Neural-network predictions for known or invented materials:

Hf3PtN in Cmcm, (023) surface | ML-r2SCAN | workfunction: 3.85 eV
BiO2YZr2 in P3m1, trigonal, (01-12) facet | ML-r2SCAN+rVV10 | workfunction: 3.30 eV